GaP0.5Sb0.5/In0.1875Al0.8125As0.125P0.875 on GaAs(001) / ML-HSE06 + spin-orbit coupling (remark: this method failed a lab check) / valence band offset E_v(first layer) − E_v(second layer) 1.2 eV
GaAs0.4375P0.5625/GaAs interface grown on AlAs(001) / ML-HSE06 + spin-orbit coupling (remark: this method failed a lab check) / conduction band offset E_c(second layer) − E_c(first layer) -0.3 eV
1L MoSe2/NbN(100) interface / ML-r2SCAN+rVV10 with HSE06 band edges (remark: this method failed a lab check) / n-type Schottky barrier 0.3 eV
tetragonal MgBeS2 [I-42d], Li_Be / an ML model of the study of a defect (r2SCAN, against HSE06's band edges, with one trapped carrier's self-interaction removed) (remark: further charges may be stable) / energy of formation of the defect with the Fermi energy at the gap centre, in the growth limit that favours it 0.1 eV
rhombohedral ErFe3(GaO3)4 [R32] / ML-r2SCAN+U and HSE06 / static ε_r 23
orthorhombic Mg10Sn3B7 [Immm] / ML-PBEsol + spin-orbit coupling / bulk resistivity at room temperature 21 uOhm cm
Péligot's salt (potassium chlorochromate) / ML-DFT-r2SCAN / electron effective mass 13 m₀
CoSi2 on a GaN(10-10) substrate / ML-DFT-r2SCAN / interfacial energy 1.8 J m⁻²
In0.6875Ga0.3125As/InAs on GaSb(001) / ML-HSE06 + spin-orbit coupling (remark: this method failed a lab check) / conduction band offset E_c(second layer) − E_c(first layer) 0.0 eV
Ta [Im-3m], dilute Mn solute / ML-DFT-r2SCAN / enthalpy of solution from the pure element 0.3 eV
Be3TiN3 [P63/mmc] / ML-DFT-r2SCAN / estimated energy gap 0.0 eV
amorphous As9Si58Ga33 / ML-r2SCAN+rVV10 (remark: a learned potential made the glass) / mass density (ρ) 4.3 g/cc
amorphous 83.7CaO-16.3La2O3 (mol%) / ML-r2SCAN with HSE06's shift (remark: a learned potential made the glass; this method failed a lab check) / estimated Tauc optical gap 4.4 eV
triclinic YVSeS3 (0 1 -1) [P-1], from the bulk band edges / ML-DFT-HSE06 / ionization energy 6.9 eV
orthorhombic Ti3FeS4 [Cmmm] / ML-DFT-r2SCAN / estimated energy gap 0.0 eV
tetragonal La5Sn2N2 [P4/mmm], neutral Va_Sn, tin-rich environment / ML-DFT-r2SCAN / defect formation enthalpy ΔH_f 2.6 eV
alpha-BaHf(PO4)2, Cl_O / ML-r2SCAN with HSE06 band edges (remark: further charges may be stable) / ε(+1/0) − E_v 4.5 eV
orthorhombic MnZn2Sn3Au10 [Pmm2] / ML-DFT-r2SCAN / ω_p 5.3 eV
monoclinic Ba2Ga(OH)7 [C2/c] / ML-r2SCAN+U+rVV10 / estimated energy gap 4.8 eV
interface between Ba(110) and Ta-terminated TaB2(0001) / ML-r2SCAN+rVV10 (remark: this method failed a lab check) / work of interfacial separation per unit area 2.0 J m⁻²
La5GeSn3 [P63/mcm] / ML-DFT-r2SCAN / estimated energy gap 0.0 eV
amorphous Si0.49Al0.36Y0.15O1.38N0.243 / ML-r2SCAN with HSE06's shift (remark: a learned potential made the glass; this method failed a lab check) / estimated Tauc optical gap 5.5 eV
tetragonal V5Mo4Ni [P4/mmm] / ML-DFT-r2SCAN / elastic shear modulus 66 GPa
Cr on a Ga2AsSb(110) substrate / ML-DFT-r2SCAN / interfacial energy 1.5 J m⁻²